Surrogate-model predictions

Q: What does surrogate r²SCAN+rVV10 give for Pd(001) on Nb2O5(111) (B-type pentoxide structure) (remark: this method failed a lab check: a work of adhesion's change between two substrates)?
A: The interface separation energy is 1.13 J m-2.

Q: What does surrogate r²SCAN+rVV10 give for Pmmn TaNi3(010) on P63/mmc Zn(0001)?
A: The work of separation per unit area is 3.45 J m-2.